1. As$_3$Be$_4$K$_3$Sb$_2$Sn (#164): ML-HSEsol (remark: without LO-TO splitting) highest optical phonon frequency at Γ 570 cm^-1
2. GaP$_{0.1875}$As$_{0.8125}$/In$_{0.1875}$Al$_{0.125}$Ga$_{0.6875}$As$_{0.0625}$P$_{0.9375}$ interface, (001) orientation, at the in-plane lattice constant of GaAs$_{0.875}$Sb$_{0.125}$: ML-HSE06 with spin–orbit coupling (remark: this method failed a lab check) hole barrier from GaAs$_{0.8125}$P$_{0.1875}$ into In$_{0.1875}$Al$_{0.125}$Ga$_{0.6875}$As$_{0.0625}$P$_{0.9375}$ 0.3 eV
3. fluorite thorium dioxide (111) on a tetragonal tellurium dioxide (101) substrate: ML-r2SCAN+rVV10 with HSE06 band edges hole barrier from ThO$_2$ into TeO$_2$ -0.2 eV
4. Pb3Al2F12 (P21/c), F vacancy: ML-r2SCAN with HSE06 band edges (remark: further charges may be stable) (0/-1) level relative to the valence band maximum 5.5 eV
5. tantalum disulfide contact to H-terminated diamond(111): ML-r2SCAN with HSE06 band edges (remark: this method failed a lab check) electron Schottky barrier 4.8 eV
6. 94SiO$_2$-6SrO glass (mol%): ML-r2SCAN with HSE06's shift (remark: a learned potential made the glass; this method failed a lab check) predicted Tauc band gap 7.3 eV
7. Cs3K4NaSi8 (P21/c): ML-r2SCAN shear modulus 8 GPa
8. O$_3$PTl$_2$ (#61): ML-DD-r2SCANH with spin-orbit coupling predicted energy gap 4.1 eV
9. ε-NNi$_3$, migration of the N interstitial, path: the easiest: ML-r2SCAN on a learned potential's paths diffusion barrier 1.5 eV
10. C$_{17}$H$_{15}$ClO$_3$S (#2): ML-r2SCAN+rVV10 bulk modulus K 12 GPa
11. Bi$_3$Ge$_2$O$_{40}$Sr$_{20}$ (#131): ML-r2SCAN (remark: without LO-TO splitting) highest optical phonon frequency at Γ 806 cm^-1
12. Ru$_2$B$_3$ contact to boron phosphide (001): ML-r2SCAN with HSE06 band edges (remark: this method failed a lab check) electron Schottky barrier 1.2 eV